{"compound": "orthorhombic Au₂₈Ag₆In₂Ca₂Sr", "space_group": "Amm2, orthorhombic", "method": "ML-r2SCAN", "g(EF) [per eV per atom]": 0.283}